Calculated results with some random noise added

[approximate HSE06] α-Al2O3 (R-3c), Zr on the Al sublattice and Zr occupying one Al site on neighbouring sites: binding energy (positive if they attract) (Fermi level at mid-gap) = -0.49 eV
[approximate HSE06] monoclinic HfO2 (P21/c), first-neighbour pair formed by a single Al atom replacing Hf and a single Ti atom replacing Hf: neutral-state association energy = 0.39 eV
[approximate HSE06] alpha-quartz SiO2, O monovacancy as a nearest neighbour of C substituting for O (remark: C_O–v_O(0) has rearranged away from the named sites): binding energy of the 0 complex = 0.78 eV
[approximate HSE06] diamond cubic Si (Fd-3m), C_Si-Te_Si complex: binding energy (positive if they attract) (C_Si(0) + Te_Si(0) → C_Si–Te_Si(0)) = 1.06 eV
[approximate HSE06] diamond, As at a site normally held by C and one O atom in place of a host C atom on neighbouring sites: binding energy (positive if they attract) (As_C(+1) + O_C(+1) → As_C–O_C(+2)) = -0.16 eV
[approximate HSE06] monoclinic ZrO2, Y on the Zr sublattice and Hf occupying one Zr site side by side (remark: the host may rearrange around Y_Zr(+1)): energy lowering upon pairing, Hf_Zr(0) + Y_Zr(+1) → Hf_Zr–Y_Zr(+1) = -0.38 eV
[approximate HSE06] beta-Ga2O3 (C2/m), complex of carbon at an oxygen site and a hydrogen interstitial: binding energy in the neutral charge state = 1.47 eV
[approximate HSE06] HfZrO4 (Pc), Al on the Zr site paired with substitutional Mg on the Hf sublattice, an ordered alloy (remark: the host may rearrange around Al_Zr–Mg_Hf(-1); Al_Zr–Mg_Hf can rearrange into a lower defect): pair binding energy at total charge -1 = 1 eV
[approximate HSE06] 4H-SiC, complex of beryllium at a silicon site and a phosphorus atom occupying a carbon site: binding energy (positive if they attract) (Be_Si(-2) + P_C(+1) → Be_Si–P_C(-1)) = 1.87 eV
[approximate HSE06] periclase (MgO), first-neighbour pair formed by the Ga_Mg substitutional defect and the Mg vacancy: binding energy (positive if they attract) (Fermi level at the valence band's top) = -0.31 eV
[approximate HSE06] wurtzite AlN, Li_Al-H_i pair: binding energy for E_F pinned at the valence band's top = 1.09 eV
[approximate HSE06] wurtzite GaN (P63mc), aluminum in place of one gallium atom paired with carbon on the gallium site: binding energy associated with Al_Ga(0) + C_Ga(+2) → Al_Ga–C_Ga(+2) = -0.17 eV